Estimates from a network trained on simulations for real and hypothetical materials

Calculations on C₁₆H₁₄Cl₂AgN₄S₂ (space group P2₁/c) with ML-r2SCAN+rVV10 yield a bulk modulus B of 15.0 GPa.
Calculations on KTaO₃/PbSnO₃, strained to BaZrO₃ (001) with an ML model of a dielectric-dependent hybrid with spin–orbit coupling (remark: this method failed a lab check) yield an electron barrier from KTaO₃ into PbSnO₃ of -0.21 eV.